Q: What does ML-HSE06 + spin-orbit coupling give for the interface of SiGe (Ge fraction 0.3125) with InAlP (In fraction 0.75) on a (001) GaAs substrate?
A: The predicted energy gap of the first layer is 0.83 eV.

Task: estimate the ML-HSE06 + spin-orbit coupling result for the interface of CdS0.4375Se0.3125Te0.25 with GaAsSb (Sb fraction 0.8125) on a (001) ZnTe substrate.
Answer: predicted energy gap of the first layer 1.30 eV

Task: estimate the ML-HSE06 + spin-orbit coupling result for the interface of AlAsSb (Sb fraction 0.8125) with InAsP (P fraction 0.6875) on a (001) InP substrate.
Answer: predicted energy gap of the first layer 1.23 eV

Q: What does ML-HSE06 + spin-orbit coupling give for the interface of indium arsenide with In0.1875Ga0.8125As0.5P0.5 on a (001) In0.3125Ga0.6875As substrate?
A: The predicted energy gap of the first layer is 0.336 eV.

Task: estimate the ML-HSE06 + spin-orbit coupling result for Si0.5Ge0.5/Si0.25Ge0.6875Sn0.0625 on Si0.25Ge0.75(001).
Answer: predicted energy gap of the first layer 0.84 eV

Task: estimate the ML-HSE06 + spin-orbit coupling result for the interface of GaAsP (P fraction 0.375) with Al0.25Ga0.75As0.9375Sb0.0625 on a (110) GaAs substrate.
Answer: predicted energy gap of the first layer 1.54 eV

Task: estimate the ML-HSE06 + spin-orbit coupling result for the interface of Hg0.3125Cd0.6875Se0.375Te0.625 with CdMgTe (Cd fraction 0.3125) on a (001) CdTe substrate.
Answer: predicted energy gap of the first layer 0.474 eV

Task: estimate the ML-HSE06 + spin-orbit coupling result for AlAs0.9375Sb0.0625/GaAs0.9375P0.0625 on In0.25Ga0.75As(001).
Answer: predicted energy gap of the first layer 1.76 eV

Q: What does ML-HSE06 + spin-orbit coupling give for the interface of In0.375Ga0.625As0.125Sb0.875 with HgZnTe (Hg fraction 0.0625) on a (001) GaSb substrate?
A: The predicted energy gap of the first layer is 0.293 eV.

Task: estimate the ML-HSE06 + spin-orbit coupling result for the interface of In0.1875Al0.3125Ga0.5N with In0.1875Al0.5Ga0.3125N on a (0001) AlN substrate.
Answer: predicted energy gap of the first layer 3.00 eV

Q: What does ML-HSE06 + spin-orbit coupling give for the interface of AlGaAs (Al fraction 0.875) with In0.5Al0.5As0.5P0.5 on a (001) GaAs substrate?
A: The predicted energy gap of the first layer is 1.97 eV.

Task: estimate the ML-HSE06 + spin-orbit coupling result for the interface of gallium arsenide with InAlSb (In fraction 0.5625) on a (001) GaSb substrate.
Answer: predicted energy gap of the first layer 0.235 eV

Task: estimate the ML-HSE06 + spin-orbit coupling result for the interface of In0.3125Ga0.6875As0.125Sb0.875 with aluminum antimonide on a (001) GaAs substrate.
Answer: predicted energy gap of the first layer 0.307 eV

Task: estimate the ML-HSE06 + spin-orbit coupling result for the interface of SiGe (Ge fraction 0.125) with SiGe (Ge fraction 0.375) on a (110) Si0.21875Ge0.78125 substrate.
Answer: predicted energy gap of the first layer 0.88 eV

Q: What does ML-HSE06 + spin-orbit coupling give for the interface of InGaAs (In fraction 0.875) with indium phosphide on a (001) Ge substrate?
A: The predicted energy gap of the first layer is 0.393 eV.

Q: What does ML-HSE06 + spin-orbit coupling give for the interface of SiGe (Ge fraction 0.1875) with SiGe (Ge fraction 0.125) on a (001) GaAs substrate?
A: The predicted energy gap of the first layer is 0.70 eV.

Q: What does ML-HSE06 + spin-orbit coupling give for the interface of In0.9375Ga0.0625As0.1875P0.8125 with AlAsSb (Sb fraction 0.625) on a (001) InP substrate?
A: The predicted energy gap of the first layer is 1.17 eV.

Task: estimate the ML-HSE06 + spin-orbit coupling result for the interface of InGaP (In fraction 0.8125) with gallium arsenide on a (001) InP substrate.
Answer: predicted energy gap of the first layer 1.37 eV

Q: What does ML-HSE06 + spin-orbit coupling give for the interface of gallium antimonide with In0.875Al0.0625Ga0.0625As on a (001) InP substrate?
A: The predicted energy gap of the first layer is 0.65 eV.

Task: estimate the ML-HSE06 + spin-orbit coupling result for the interface of InAlSb (In fraction 0.1875) with In0.125Ga0.875As0.125Sb0.875 on a (001) InAs substrate.
Answer: predicted energy gap of the first layer 1.27 eV

Q: What does ML-HSE06 + spin-orbit coupling give for the interface of InAlAs (In fraction 0.0625) with In0.75Al0.0625Ga0.1875As on a (001) GaAs0.4375P0.5625 substrate?
A: The predicted energy gap of the first layer is 1.69 eV.

Q: What does ML-HSE06 + spin-orbit coupling give for the interface of HgCdS (Hg fraction 0.5) with InGaAs (In fraction 0.625) on a (110) InP substrate?
A: The predicted energy gap of the first layer is 1.18 eV.

Task: estimate the ML-HSE06 + spin-orbit coupling result for the interface of germanium with In0.5Al0.5As0.3125P0.6875 on a (001) AlP substrate.
Answer: predicted energy gap of the first layer 0.68 eV

Q: What does ML-HSE06 + spin-orbit coupling give for the interface of InAsSb (Sb fraction 0.125) with aluminum antimonide on a (001) InAs0.875P0.125 substrate?
A: The predicted energy gap of the first layer is 0.150 eV.